Estimated by a model fitted to DFT

## α-Al2O3 (R-3c), Mg at an Al site beside Ba in place of one Al atom
ML-estimated HSE06 results
remark: shallow levels aren't counted
ε(+2/+1) above the valence band maximum: 0.2 eV

## baddeleyite (ZrO2), nearest-neighbour pair of Ag on the Zr sublattice and one Si atom in place of a host O atom
estimated HSE06 results
remark: shallow levels aren't counted
energy of the -1/-3 transition above the valence band top: 3.7 eV

## diamond-cubic Ge (Fd-3m), Bi-on-Ge substitution adjacent to interstitial Na
surrogate HSE06 results
remark: shallow levels aren't counted
transition level above valence band (+2/0): 0.58 eV

## zinc-blende InP, nearest-neighbour pair of K on the In sublattice and one Re atom in place of a host In atom
ML-predicted HSE06 results
remark: shallow levels aren't counted
position of the 0/-1 level above the VBM: 1.14 eV

## rutile SnO2, Hf at a site normally held by Sn directly beside one C atom in an interstitial position
ML-estimated HSE06 results
remark: shallow levels aren't counted
+4/+2 level, VBM-referenced: 1.79 eV

## α-quartz SiO2, single K interstitial directly beside a single Na interstitial
ML-HSE06 results
remark: shallow levels aren't counted
energy of the +2/0 transition above the valence band top: 5.13 eV

## 3C-SiC (F-43m), Be on the C site next to a N atom at an interstitial site
ML-HSE06 results
remark: shallow levels aren't counted
transition level above valence band (+3/+1): 0.37 eV

## diamond, Mg at a site normally held by C directly beside the Ti-on-C substitution
ML-predicted HSE06 results
remark: shallow levels aren't counted
0/-1 thermodynamic level (from VBM): 3.8 eV

## wurtzite GaN (P63mc), Cd_Ga substitutional defect in the first coordination shell of an interstitial O atom
surrogate HSE06 results
remark: shallow levels aren't counted
ε(-1/-3) − E_V: 3.01 eV

## rutile GeO2, C interstitial in the first coordination shell of substitutional Al on the Ge site
ML-HSE06 results
remark: shallow levels aren't counted
transition level for +1/0 relative to the VBM: 2.57 eV

## beta-Ga2O3 (C2/m), B on the Ga sublattice adjacent to a single Ni interstitial
ML-HSE06 results
remark: shallow levels aren't counted
thermodynamic +1/0 level above the valence band: 3.35 eV

## A-La2O3, I in place of one O atom beside Ge replacing a La atom
ML-HSE06 results
remark: shallow levels aren't counted
ε(+4/+2) above the valence band maximum: 0.76 eV

## bixbyite Sc2O3, B at a site normally held by Sc as a nearest neighbour of C occupying one Sc site
ML-HSE06 results
remark: shallow levels aren't counted
ε(+1/-1) referenced to the valence band edge: 4 eV

## polar orthorhombic HfO2, H at an interstitial site adjacent to the Be_i defect
surrogate HSE06 results
remark: shallow levels aren't counted
position of the +1/-1 level above the VBM: 4.59 eV

## HfZrO4 (Pc), complex of scandium at a zirconium site and substitutional zirconium on the hafnium sublattice, an ordered alloy
ML-HSE06 results
remark: shallow levels aren't counted
ε(-2/-3) above the valence band maximum: 5.56 eV

## In0.5Ga0.5As, with In and Ga in alternate (001) planes (the real alloy is mostly random), Na on the Ga sublattice directly beside one Li atom in place of a host Ga atom
ML-estimated HSE06 results
remark: shallow levels aren't counted
transition level for -1/-2 relative to the VBM: 0.36 eV

## hafnon, HfSiO4, 1NN complex of the La-on-Hf substitution with the Al-on-Hf substitution
ML-predicted HSE06 results
remark: shallow levels aren't counted
transition level for 0/-1 relative to the VBM: 1.06 eV

## cubic Y2O3 (Ia-3), Mn atom at an interstitial site beside Zr in place of one Y atom
ML-predicted HSE06 results
remark: shallow levels aren't counted
+1/0 charge-state transition energy above the VBM: 4.66 eV

## zinc-blende SiGe, single Ga atom replacing Si and the Pd_Ge substitutional defect side by side, an ordered alloy
ML-predicted HSE06 results
remark: shallow levels aren't counted
thermodynamic 0/-1 level above the valence band: 0.45 eV

## rutile TiO2, As on the O sublattice with a single Si atom replacing Ti as its nearest neighbour
surrogate HSE06 results
remark: shallow levels aren't counted
ε(+7/+5) − E_V: 0.97 eV

## zinc-blende GaAs, Re on Ga's site next to interstitial Fe
ML-predicted HSE06 results
remark: shallow levels aren't counted
transition level above valence band (0/-1): 1.25 eV

## molybdenite (MoS2) (P63/mmc), interstitial K atom and an interstitial H atom on neighbouring sites
ML-estimated HSE06 results
remark: shallow levels aren't counted
+2/0 ionization level above the VBM: 0.56 eV

## rhombohedral LaAlO3 (R-3c), substitutional In on the La sublattice paired with P substituting for Al
estimated HSE06 results
remark: shallow levels aren't counted
0/-2 level relative to the VBM: 5.26 eV

## wurtzite AlN (P63mc), Cl at a site normally held by N directly beside O on the N sublattice
ML-predicted HSE06 results
remark: shallow levels aren't counted
ε(+3/+1) − E_V: 3.8 eV

## diamond cubic Si (Fd-3m), Se atom occupying a Si site beside Ga on the Si site
ML-estimated HSE06 results
remark: shallow levels aren't counted
+1/0 level relative to the VBM: 0.97 eV

## zinc-blende ZnSe, complex of Sn replacing a Zn atom and Ta replacing a Zn atom
ML-HSE06 results
remark: shallow levels aren't counted
transition level above valence band (+3/+1): 1.21 eV

## bixbyite In2O3 (Ia-3), As on In's site next to interstitial O
ML-estimated HSE06 results
remark: shallow levels aren't counted
+2/0 ionization level above the VBM: 1.64 eV

## Cu2O (Pn-3m), Fe interstitial beside N on the O site
estimated HSE06 results
remark: shallow levels aren't counted
+1/0 thermodynamic level (from VBM): 1.15 eV

## MgO (Fm-3m), Be-on-Mg substitution paired with Br occupying one O site at nearest-neighbour distance
ML-estimated HSE06 results
remark: shallow levels aren't counted
+1/0 level, VBM-referenced: 5.81 eV

## wurtzite ZnO (P63mc), Li_Zn-P_Zn pair
ML-predicted HSE06 results
remark: shallow levels aren't counted
transition level above valence band (+2/0): 2.19 eV

## InGaZnO4 (P2/m), Zn occupying one O site next to Na substituting for In, an ordered alloy
estimated HSE06 results
remark: shallow levels aren't counted
E(+3/+2) − E_VBM: 0.63 eV

## h-BN (P63/mmc), cadmium substituting for boron paired with tantalum replacing a boron atom
estimated HSE06 results
remark: shallow levels aren't counted
position of the +2/+1 level above the VBM: 0.36 eV